Predictions of a model fitted to DFT for real and hypothetical materials (not calculations)

When a substitutional O impurity at the As site in Ca6Sb2AsP (P21/c) (in the growth limit that most favours this defect) is calculated with ML-r2SCAN+rVV10 with HSE06 band edges (remark: further charges may be stable), the E_form (EF at midgap) is 1.36 eV.

We ran ML-r2SCAN with HSE06 band edges on a substitutional Li impurity at the Sr site in SrCu2SiSe4 (Pmn21) (in the growth limit that most favours this defect) (remark: further charges may be stable) and found that its E_form (EF at midgap) is -0.15 eV.

When a substitutional Sn impurity at the In site in InBi2AgS5 (Cmc21) (in the growth limit that most favours this defect) is calculated with ML-r2SCAN with HSE06 band edges (remark: further charges may be stable), the E_form (EF at midgap) is 0.21 eV.

When a Cd vacancy in CdMg3Se4 (Pmn21) (in the growth limit that most favours this defect) is calculated with ML-r2SCAN+rVV10 with HSE06 band edges (remark: further charges may be stable), the E_form (EF at midgap) is 1.95 eV.

We ran ML-r2SCAN+rVV10 with HSE06 band edges on a substitutional Cu impurity at the Cd site in CdTe (F-43m) (in the growth limit that most favours this defect) (remark: further charges may be stable) and found that its E_form (EF at midgap) is 0.30 eV.

We ran an ML model of the study of a defect (r2SCAN, against HSE06's band edges) on a Cu interstitial defect in cotunnite-type CaF2 (remark: further charges may be stable) and found that its defect formation energy (DFE) with EF at the center of the band gap, under defect-favoring growth conditions is 4.15 eV.

When a substitutional P impurity at the C site in RaCO3 (Pmmn) is calculated with an ML model of the study of a defect (r2SCAN+rVV10, against HSE06's band edges) (remark: further charges may be stable), the defect formation energy (DFE) with EF at the center of the band gap, under defect-favoring growth conditions is 2.05 eV.

When F on Te's site in AgAlTeSe (I212121) (in the growth that favours it most) is calculated with ML-r2SCAN+rVV10 with HSE06 band edges (remark: further charges may be stable), the E_form (EF at midgap) is 2.03 eV.

We ran ML-r2SCAN with HSE06 band edges on a native Ga interstitial in Al5Ga3O12 (P-1) (in the growth limit that most favours this defect) (remark: further charges may be stable) and found that its E_form (EF at midgap) is 3.53 eV.

When a substitutional N impurity at the O site in AlPO4 (P3121) (in the growth limit that most favours this defect) is calculated with ML-r2SCAN with HSE06 band edges (remark: further charges may be stable), the E_form (EF at midgap) is 2.46 eV.

We ran ML-r2SCAN with HSE06 band edges on interstitial H in K5Na3Mo4O16 (P1) (in the growth that favours it most) (remark: further charges may be stable) and found that its E_form (EF at midgap) is 0.51 eV.

We ran ML-r2SCAN with HSE06 band edges on a Sb vacancy in CdBeSi2Sb4 (I-4) (in the growth limit that most favours this defect) (remark: further charges may be stable) and found that its E_form (EF at midgap) is 1.83 eV.

When Mg on Ti's site in MgTi4O9 (C2) (in the growth that favours it most) is calculated with ML-r2SCAN with HSE06 band edges (remark: further charges may be stable), the E_form (EF at midgap) is 1.36 eV.

When an As interstitial defect in Ca4LaO10B3 (Cm) (in the growth limit that most favours this defect) is calculated with ML-r2SCAN with HSE06 band edges (remark: further charges may be stable), the E_form (EF at midgap) is 3.61 eV.

When a substitutional S impurity at the P site in γ-MnP4 (in the growth limit that most favours this defect) is calculated with ML-r2SCAN with HSE06 band edges (remark: further charges may be stable), the E_form (EF at midgap) is 1.05 eV.

When a substitutional Cr impurity at the Y site in Y4CaSi3O13 (P-3) (in the growth limit that most favours this defect) is calculated with ML-r2SCAN with HSE06 band edges (remark: further charges may be stable), the E_form (EF at midgap) is 1.34 eV.